Rough figures, taken from calculations and perturbed at random.

We report the approximate r2SCAN solute energy within In$_{0.25}$Ga$_{0.75}$As referenced to that within GaAs for Be in place of Ga or In at the interface of In0.25Ga0.75As on GaAs(001) (1.56×10¹⁴ per cm²) as -0.08 eV.
For the PdSe$_2$/PtS$_2$ vdW heterojunction (remark: this method failed a lab check: barrier for holes), the valence-band edge of the bottom layer above that of the top layer expected from approximate r2SCAN+rVV10 with HSE06 band edges is -0.69 eV.
The entry for Pb in place of Ge or Si at the interface of Si0.5Ge0.5 on Ge(001) (0.78×10¹⁴ per cm²) (remark: the alloy is an ordered stand-in) records the approximate r2SCAN dopant energy at the interface relative to that in bulk Si$_{0.5}$Ge$_{0.5}$ as about -0.03 eV.
We report the approximate r2SCAN (VASP, unrelaxed) ΔE$_{seg}$ (bulk reference) for substitutional As on Ge site 4 (4 Ti, 1 Ge and 2 Si neighbors) in the amorphous Ti$_{0.62}$(Si,Ge)0.38 contact film on Si$_{0.5}$Ge$_{0.5}$ (sample 1) as -1.11 eV.
The value we adopt for the approximate HSE06 (Ansatz, unrelaxed) n-SBH change of the boron impurity occupying silicon site 1 in plane 3, surrounded by 4 Si, at an amorphous Ti$_{0.50}$Si$_{0.50}$ contact on silicon (wide sample 1) is about 0.06 eV.
For a system consisting of the interface of Si$_{1-x}$Ge$_x$ (x = 0.9375) with Si$_{1-x}$Ge$_x$ (x = 0.375) on Si$_{0.25}$Ge$_{0.75}$(001), the approximate HSE06 with spin–orbit coupling valence-band edge of the first layer above that of the second layer is 0.6 eV.
